Rough figures, taken from calculations and perturbed at random

At the approximate HSE06 level, Al on Si's site next to interstitial H in ZrSiO4 in I41/amd shows a binding energy evaluated at mid-gap of 0.88 eV.
According to approximate HSE06, Cl on Te's site next to N on Te's site in zinc-blende ZnTe (remark: the host may rearrange around Cl_Te–N_Te(-2); the host may rearrange around Cl_Te(-1)) has a complex binding energy, Cl_Te(-1) + N_Te(-1) → Cl_Te–N_Te(-2) of 0.15 eV.
According to approximate HSE06, substitutional P on the Ge site and Al substituting for Ge side by side in alpha-quartz GeO2 in P3121 has a binding energy evaluated at the host's own trapped hole's level of -0.3 eV.
According to approximate HSE06, a vacancy on the Cd sublattice with substitutional I on the Te site as its nearest neighbour in zinc-blende CdTe in F-43m has a binding energy (positive if they attract) (Fermi level at mid-gap) of 1.02 eV.
At the approximate HSE06 level, the phosphorus vacancy beside magnesium substituting for gallium in zinc-blende GaP in F-43m (remark: v_P can rearrange into a lower defect) shows a stabilization energy of the pair in Mg_Ga(-1) + v_P(+1) → Mg_Ga–v_P(0) of 1.15 eV.
At the approximate HSE06 level, one H atom in an interstitial position adjacent to the Cl_C substitutional defect in 4H-SiC (remark: Cl_C–H_i(+4) may not be converged) shows a fixed-charge binding energy for Cl_C(+3) + H_i(+1) → Cl_C–H_i(+4) of -0.62 eV.
At the approximate HSE06 level, the Ge_Y-O_i pair in bixbyite Y2O3 shows a complex binding energy for total charge +2 of -0.12 eV.
At the approximate HSE06 level, a nearest-neighbor pair of a missing silicon atom and sulfur replacing a silicon atom in diamond cubic Si in Fd-3m shows an energy lowering upon pairing, S_Si(+1) + v_Si(-1) → S_Si–v_Si(0) of 3.2 eV.
At the approximate HSE06 level, the V_La-V_O complex in hexagonal La2O3 in P-3m1 shows a binding energy of the -3 complex of -0.1 eV.
According to approximate HSE06, substitutional Be on the Ga site directly beside one Ti atom in place of a host Ga atom in β-Ga2O3 has a binding energy for Be_Ga(-1) + Ti_Ga(+1) → Be_Ga–Ti_Ga(0) of 0.61 eV.
According to approximate HSE06, a complex of a C atom occupying a P site and O on the P site in zinc-blende InP has a complex binding energy, C_P(-1) + O_P(+1) → C_P–O_P(0) of 0.7 eV.
At the approximate HSE06 level, substitutional niobium on the hafnium sublattice beside barium at a hafnium site in baddeleyite-type HfO2 (remark: the host may rearrange around Ba_Hf–Nb_Hf(+2); a lower state of Ba_Hf–Nb_Hf(+2) may be missing; the host may rearrange around Ba_Hf(+1); a lower state of Ba_Hf(+1) may be missing) shows a complex binding energy with E_F at the host's own trapped hole's level of 0.25 eV.
According to approximate HSE06, the O_F-F_i complex in fluorite CaF2 (remark: O_F–F_i(+2) has rearranged away from the named sites; the host may rearrange around O_F(+2)) has a reaction energy gain for O_F(+2) + F_i(0) → O_F–F_i(+2) of 1.22 eV.
At the approximate HSE06 level, substitutional Si on the B sublattice paired with a H interstitial in zinc-blende BAs shows an association energy for Si_B(+1) + H_i(-1) → Si_B–H_i(0) of 1.06 eV.
At the approximate HSE06 level, the nearest-neighbour configuration of one Mg atom in place of a host Si atom and substitutional B on the Si site in low quartz (SiO2) (remark: B_Si–Mg_Si(-3) may not be converged) shows an association energy for B_Si(-1) + Mg_Si(-2) → B_Si–Mg_Si(-3) of -1.92 eV.
At the approximate HSE06 level, the Y_Zr-F_i complex in monoclinic ZrO2 (remark: Y_Zr–F_i can rearrange into a lower defect; F_i can rearrange into a lower defect) shows a binding energy for E_F pinned at mid-gap of 0.02 eV.
According to approximate HSE06, N occupying one Ge site with Sn occupying one Ge site as its nearest neighbour in germanium has a binding energy for all-neutral constituents of 0.16 eV.
At the approximate HSE06 level, a nitrogen vacancy beside magnesium replacing a boron atom in BN in F-43m (remark: v_N can rearrange into a lower defect) shows a fixed-charge binding energy for Mg_B(0) + v_N(+2) → Mg_B–v_N(+2) of 3.34 eV.
At the approximate HSE06 level, Hf occupying one Al site and Si on the Al sublattice on neighbouring sites in wurtzite AlN shows a E_B (neutral) of 1.1 eV.
According to approximate HSE06, Ag substituting for Zn as a nearest neighbour of H at an interstitial site in sphalerite (ZnS) has a binding energy of the neutral pair of 3.45 eV.
According to approximate HSE06, a Ti atom occupying a Mg site paired with a H atom at an interstitial site in rock-salt MgO has an energy released by the reaction Ti_Mg(0) + H_i(-1) → Ti_Mg–H_i(-1) of 1.4 eV.
At the approximate HSE06 level, Ga on Sb's site next to Si on Sb's site in zinc-blende GaSb in F-43m shows a binding energy (positive if they attract) (Ga_Sb(-2) + Si_Sb(-1) → Ga_Sb–Si_Sb(-3)) of -0.1 eV.
At the approximate HSE06 level, W at a site normally held by Hf and the Ga_Hf substitutional defect on neighbouring sites in HfZrO4 in Pc (an ordered alloy) (remark: a level of Ga_Hf–W_Hf may be missing) shows an energy released by the reaction Ga_Hf(-1) + W_Hf(0) → Ga_Hf–W_Hf(-1) of -0.47 eV.
According to approximate HSE06, substitutional Zn on the Al site immediately neighbouring Mg occupying one Al site in α-Al2O3 has a fixed-charge binding energy for Mg_Al(-1) + Zn_Al(-1) → Mg_Al–Zn_Al(-2) of -0.34 eV.
At the approximate HSE06 level, the Al-on-C substitution as a nearest neighbour of one Al atom in place of a host C atom in cubic diamond (C) shows a reaction energy gain for Al_C(0) + Al_C(0) → Al_C–Al_C(0) of 2.78 eV.
At the approximate HSE06 level, a complex of Al occupying one Zn site and the Al-on-Zn substitution at nearest-neighbour separation in wurtzite ZnO shows a binding energy, neutral complex from neutral partners of -0.4 eV.
According to approximate HSE06, a vacancy of W next to a vacancy of W in 2H-WSe2 has a fixed-charge binding energy (q = -2) of 1.78 eV.
According to approximate HSE06, N in place of one O atom beside substitutional Ca on the La sublattice in rhombohedral LaAlO3 has a fixed-charge binding energy (q = +3) of 1.95 eV.
At the approximate HSE06 level, the Cl_S-P_S pair in bulk 2H-MoS2 shows a binding energy of the complex formed via Cl_S(0) + P_S(-1) → Cl_S–P_S(-1) of 0.92 eV.